Values estimated by a neural network for materials that may not exist (not simulated directly)

Task: estimate the ML-RPBE result for the (010) surface of MgZn5O6 (Cm).
Answer: E_ads(H) from RPBE 0.32 eV

Task: estimate the ML-r2SCAN result for a (10-10) slab of hexagonal Te2V3Ru (P6_3/mmc).
Answer: DFT-r2SCAN adsorption energy of atomic hydrogen -0.63 eV

Task: estimate the ML model of the study of adsorption in HSE06 (starting from r²SCAN's structures) result for a (0001) slab of trigonal Cu2Pd13Zn3 (P-31m).
Answer: E_ads(C) from HSE06 2.41 eV

Task: estimate the ML-RPBE result for the (31-2) surface of Ta2Pd5Co5 (C2/m).
Answer: CO adsorption energy (RPBE) -1.44 eV

Q: What does ML-r2SCAN give for a (100) slab of monoclinic CrCuNaSe3 (P2_1/m)?
A: The DFT-r2SCAN adsorption energy of atomic oxygen is 1.55 eV.

Task: estimate the ML model of the study of adsorption in HSE06+D4 (starting from r²SCAN's structures) result for a (100) slab of tetragonal Sc2GeSiAs4 (I-4).
Answer: ΔE_S* (HSE06+D4) -1.68 eV

Task: estimate the ML-BEEF-vdW, on RPBE's structures result for the (01-12) surface of Sc5Ti3N8 (R-3m).
Answer: CO adsorption energy (BEEF-vdW) -0.55 eV

Task: estimate the ML-r2SCAN result for a (131) slab of orthorhombic Re2TaB (Cmcm).
Answer: *CO adsorption energy ΔE from r2SCAN -2.62 eV

Task: estimate the ML model of the study of adsorption in HSE06+D4 (starting from r²SCAN's structures) result for a (0001) slab of rhombohedral TaCrPb2O6 (R-3).
Answer: ΔE_H* (HSE06+D4) 0.01 eV

Q: What does ML-RPBE give for the (105) surface of CoNi3Pt4 (I4/mmm)?
A: The E_ads(S) from RPBE is -1.52 eV.

Q: What does ML-r2SCAN give for a (221) slab of monoclinic Sn3Co3As4 (C2/c)?
A: The DFT-r2SCAN adsorption energy of atomic hydrogen is -0.18 eV.

Task: estimate the ML-r2SCAN result for a (310) slab of monoclinic Pd2Ni8La (C2/m).
Answer: *NH3 adsorption energy ΔE from r2SCAN -1.00 eV

Q: What does ML-r2SCAN give for the (10-10) surface of Nb3C2As (P63/mmc)?
A: The DFT-r2SCAN adsorption energy of atomic oxygen is -0.85 eV.

Task: estimate the ML-BEEF-vdW, on RPBE's structures result for a (40-1) slab of monoclinic PdTa2Te6 (C2/m).
Answer: C adsorption energy (BEEF-vdW) 4.02 eV

Q: What does an ML model of the study of adsorption in HSE06 (starting from r²SCAN's structures) give for a (11-20) slab of rhombohedral Ti5Sn12Dy2 (R-3m)?
A: The ΔE_ads(CO) at the HSE06 level is -1.73 eV.

Q: What does ML-r2SCAN give for a (011) slab of orthorhombic SnSiP3 (Pnma)?
A: The *H2O adsorption energy ΔE from r2SCAN is -0.56 eV.